Assume the ML-estimated C12 of I6S is 5.1 GPa.

Using zinc silicide (ZnSi)? Its ML-estimated elastic constant c12 is 46.8 GPa.